Estimated by a model fitted to DFT

According to ML-HSE06, vacancy-assisted diffusion of substitutional Mg on C sites in 3C-silicon carbide (2+ charge state) has a migration barrier of 5.59 eV.
According to ML-estimated r2SCAN, migration of the Be interstitial in zincblende boron nitride (2+ charge state) has a migration barrier of 1.54 eV.
At the ML-HSE06 level, vanadium replacing Si next to Ga replacing Si in zincblende GeSi (an ordered alloy) (remark: shallow levels aren't counted) shows an E_CBM - E(-1/-2) of 0.14 eV.
According to ML-estimated HSE06, Si on Ge's site next to Sr on Ge's site in α-quartz GeO2 (P3121) (remark: shallow levels aren't counted) has an E(+2/+1) - E_VBM of 0.76 eV.
At the ML-HSE06 level, a Ti–S defect pair (Ti(Ga)–S(Sb)) in cubic gallium antimonide shows an association energy (> 0 is attractive) for neutral defects of 0.69 eV.
At the estimated r2SCAN level, migration of the N interstitial in zincblende aluminum arsenide (1+ charge state) shows a migration barrier of 1.59 eV.
According to ML-predicted HSE06, a vacancy–As defect pair (v(Al)–As(Al)) in 2H-aluminum nitride (remark: shallow levels aren't counted) has an E(-1/-3) - E_VBM of 4.64 eV.
At the estimated HSE06 level, a N–B defect pair (Nᵢ–B(C)) in cubic C (carbon) (Fd3̄m, No. 227) shows an association energy (> 0 is attractive) for (B(C)-Nᵢ)× formed from B(C)′ + Nᵢ• of 2.01 eV.
At the surrogate HSE06 level, Fe on Hf's site next to Fe on Zr's site in HfZrO4 (Pc) (an ordered alloy) shows an association energy (> 0 is attractive) for Fermi energy at mid-gap of 0.09 eV.
According to surrogate HSE06, Re on Ga's site next to Se on O's site in β-Ga2O3 (C2/m) (remark: shallow levels aren't counted) has a donor ionization energy (+1/0) of 0.72 eV.
At the ML-predicted HSE06 level, a Li–La defect pair (Liᵢ–La(Ga)) in zincblende gallium arsenide (F4̄3m, No. 216) shows an association energy (> 0 is attractive) for (La(Ga)-Liᵢ)• formed from La(Ga)× + Liᵢ• of 0.16 eV.
According to ML-estimated HSE06, Li on Ga's site next to interstitial Cl in wurtzite GaN (P63mc) has an association energy (> 0 is attractive) for (Li(Ga)-Clᵢ)× formed from Li(Ga)′ + Clᵢ• of 2.18 eV.
According to surrogate HSE06, a S–N defect pair (S(O)–N(O)) in wurtzite zinc oxide has an association energy (> 0 is attractive) for (N(O)-S(O))••• formed from N(O)••• + S(O)× of 0.7 eV.
According to ML-estimated HSE06, a B–As defect pair (B(In)–As(In)) in ZB indium phosphide has an association energy (> 0 is attractive) for Fermi energy at the valence band edge of 0.03 eV.
According to ML-predicted r2SCAN, Pt migration by the interstitial mechanism in ZrO2 (P21/c) (monoclinic, charge +1) has a migration barrier of 2.82 eV.
At the estimated HSE06 level, a Zr–B defect pair (Zr(Si)–B(Si)) in sinoite (disilicon dinitride oxide) (remark: shallow levels aren't counted) shows an acceptor ionization energy (0/-1) of 1.24 eV.
According to ML-HSE06, migration of the Cu interstitial in zircon-type hafnium silicate (neutral charge state) has a migration barrier of 0.2 eV.
At the ML-predicted HSE06 level, a Nb–Hf defect pair (Nb(Si)–Hf(Si)) in beta-silicon nitride (remark: shallow levels aren't counted) shows an E_CBM - E(-2/-3) of 0.33 eV.
According to estimated HSE06, Ru migration by the interstitial mechanism in LiTaO3 (R3c) (rhombohedral, charge 0) has a migration barrier of 1.41 eV.
According to estimated HSE06, Ga on Mo's site next to P on Mo's site in 2H-MoS2 (P63/mmc) has an association energy (> 0 is attractive) for (Ga(Mo)-P(Mo))′′ formed from Ga(Mo)′ + P(Mo)′ of 0.1 eV.
According to surrogate HSE06, an Y–N defect pair (Y(Ca)–N(F)) in fluorite calcium fluoride (remark: shallow levels aren't counted) has an E_CBM - E(0/-1) of 4.93 eV.
At the ML-HSE06 level, a N–Be defect pair (N(O)–Be(Si)) in α-quartz silica (P3₂21, No. 154) (remark: shallow levels aren't counted) shows an E_CBM - E(0/-1) of 4.63 eV.
At the ML-HSE06 level, a Mn–Mg defect pair (Mnᵢ–Mg(Hf)) in ferroelectric orthorhombic hafnium oxide (remark: shallow levels aren't counted) shows a donor ionization energy (+1/0) of 3.39 eV.
At the ML-estimated r2SCAN level, vacancy-assisted diffusion of substitutional Ge on Be sites in wurtzite beryllium oxide (neutral charge state) shows a migration barrier of 2.32 eV.